Approximate values from a learned model for materials that may not exist (not simulated directly):

[ML-r2SCAN] lead(IV) sulfide (P4₂/mnm) (remark: without LO-TO splitting): highest zone-center phonon = 405 cm⁻¹
[ML-r2SCAN+rVV10] PrMgTeRuCl₇ (P1): electron effective mass = 6.4 electron masses
[ML-r2SCAN] a-(SiO₂)₀.₆₆₃(SrO)₀.₂₅(Al₂O₃)₀.₀₈₇ (remark: a learned potential made the glass): formation energy = -3.08 eV/atom
[ML-r2SCAN] CsLiYLuH8 (Pbcn): estimated band gap = 3.17 eV
[ML-r2SCAN+rVV10] a-P₂O₅–SiO₂–BaO–HfO₂ (61.3 mol% P₂O₅, 19.4 mol% SiO₂, 14.5 mol% BaO, 4.8 mol% HfO₂) (remark: a learned potential made the glass): Young's modulus = 48.6 GPa
[ML-r2SCAN+rVV10] a-HfO₂–ZrO₂–Ta₂O₅ (88.1 mol% HfO₂, 8.3 mol% ZrO₂, 3.6 mol% Ta₂O₅) (remark: a learned potential made the glass): formation energy = -3.68 eV/atom
[ML-r2SCAN] Mo2PdP2 (Pnnm), (221) surface: work function = 4.70 eV
[ML-r2SCAN] AgLaOTe (P4/nmm): static dielectric constant = 19.9
[ML-r2SCAN] TaAl₃/CdS(000-1) stack: interface energy = 0.49 J/m²
[ML-PBEsol] Zr₂Ti₂O (P4/mmm): shear modulus = 74 GPa
[ML-r2SCAN+U] InNiCsF₆ (Imma): hole mass = 4.3 m_e
[ML-r2SCAN+rVV10] a-Si₀.₅₁B₀.₂₈Al₀.₂₁O₀.₇₉N₀.₆₄ (remark: a learned potential made the glass): Young's modulus = 133 GPa